Estimated by a model fitted to DFT

ML-predicted r2SCAN+rVV10 gives SiO2(001) [I-42d] on ZnP2(001) an ideal work of separation of 1.8 J/m^2.
ML-predicted r2SCAN+rVV10 gives Ce(111) on ThO2(111) (fluorite structure) (remark: this method failed a lab check: a work of adhesion's change between two substrates) an ideal work of separation of 1.3 J/m^2.
ML-predicted r2SCAN+rVV10 predicts that Li(111) on Pd2Si(0001) has an ideal work of separation of 2.4 J/m^2.
ML-predicted r2SCAN+rVV10 predicts that rhombohedral Al2O3(11-23) on BaGeF6(10-10) has an ideal work of separation of 0.8 J/m^2.
ML-predicted r2SCAN+rVV10 predicts that Fm-3m PbS(110) on Fm-3m Li2S(110) has an ideal work of separation of 0.8 J/m^2.
ML-predicted r2SCAN+rVV10 predicts that TaN(11-20) [P-6m2] on MgGeN2(010) (remark: this method failed a lab check: work of separation) has an ideal work of separation of 3.4 J/m^2.
ML-predicted r2SCAN+rVV10 gives hexagonal NbN(10-10) on MoP2(010) an ideal work of separation of 0.9 J/m^2.
ML-predicted r2SCAN+rVV10 gives ScSb(100) on Ti(10-11) an ideal work of separation of 2.6 J/m^2.
ML-predicted r2SCAN+rVV10 gives GaF3(0001) on Ba3P2O8(0001) an ideal work of separation of 0.5 J/m^2.
ML-predicted r2SCAN+rVV10 predicts that P-6m2 WC(10-11) on Immm Sr2PdO3(001) (remark: this method failed a lab check: work of separation) has an ideal work of separation of 1.7 J/m^2.
ML-predicted r2SCAN+rVV10 gives NiS(10-11) on CuAu(001) an ideal work of separation of 2.4 J/m^2.
ML-predicted r2SCAN+rVV10 gives the NiAl(110)–LaGaO3(010) interface (remark: this method failed a lab check: a work of adhesion's change between two substrates) an ideal work of separation of 2 J/m^2.
ML-predicted r2SCAN+rVV10 gives YB2(11-20) on SrAg5(0001) an ideal work of separation of 2.1 J/m^2.
ML-predicted r2SCAN+rVV10 gives the TiN(001)–RhSi(110) interface (remark: this method has passed no lab check, and failed one on pairs that react) an ideal work of separation of 1.7 J/m^2.
ML-predicted r2SCAN+rVV10 gives Ti2C(100) on Hf3Te2(001) an ideal work of separation of 1.1 J/m^2.
ML-predicted r2SCAN+rVV10 predicts that Cmcm BaPdS2(010) on I-42d CaGeN2(100) has an ideal work of separation of 1.2 J/m^2.